Estimates, from a fitted model

# ML-estimated electronic permittivity; ML-estimated coefficient of linear thermal expansion [10⁻⁶/K]; ML-estimated highest phonon frequency [wavenumbers]; ML-estimated band gap [eV]; ML-estimated thermal conductivity [W/m·K]
SbP, 23.7 10 310 0.82 9
Zn0.96Fe0.04S, 5.3 6.9 320 3.43 10
Dy2AlCrO6, 4.06 8 750 3.66 3.4
Mg0.25Sn0.75Te, 31.8 21 110 0.44 1.1
KSm4F13, 2.37 18 490 9.37 2.0
GeP2S6 (R3), 5.4 19 610 2.74 2.5
AlZnInSe2S2, 5.5 9 420 2.92 2.1
P0.03As0.97Cl3, 3.46 36 440 4.30 0.9